# A fitted model's guesses for known or invented materials (not simulated directly)

Crystal  Symmetry  System  Method  Remark  Result
WNi$_6$Zn  #123  -  ML-r2SCAN  -  atomic volume 11.3 Å³ per atom
V$_2$Ge$_4$Hf$_3$  #12  -  ML-r2SCAN  -  resistivity–mean free path product along the worst axis 39.7 ×10⁻¹⁶ Ω m²
Rb$_2$MoBr$_5$I  #42  -  ML-r2SCAN+U+rVV10  -  CB1–CB2 separation within the CBM spin channel 1.33 eV
BaTl$_2$Se$_4$  #87  -  ML-r2SCAN with spin–orbit coupling  -  spin splitting Δ$_{CB}$ 0.0 meV
Cu$_2$AuSnSe$_4$  #121  -  ML-r2SCAN  -  product of resistivity and mean free path 24.3 ×10⁻¹⁶ Ω m²
Ca(001) coating on C40-type NbSi$_2$(0001)  -  -  ML-r2SCAN+rVV10  this method failed a lab check  θ$_c$ 0 deg
Al$_6$Ga$_4$Ag$_{10}$Se$_5$S$_{15}$  #5  -  ML-r2SCAN  -  K/G 3.56
CaPt$_3$O$_6$  #65  -  ML-r2SCAN shifted to the HSE06 gap  -  optical absorption edge at 1 μm⁻¹ (direct transitions only) 1.12 eV
Nb2Ni3S8  Pbam  (100) surface, from the bulk band edges  ML-HSE06  -  EA 4.99 eV
La$_4$InAl$_3$  #166  -  ML-r2SCAN  -  density of states at the Fermi energy 0.331 per eV per atom
cubic CrN(100)/tetragonal GeO$_2$(100) heterojunction  -  -  ML-r2SCAN+rVV10 with HSE06 band edges  -  ΔE$_c$ (CrN relative to GeO$_2$) 0.56 eV
C$_8$H$_7$Cl$_2$N$_3$Se  #2  -  ML-r2SCAN+rVV10  -  atomic volume 11.9 Å³ per atom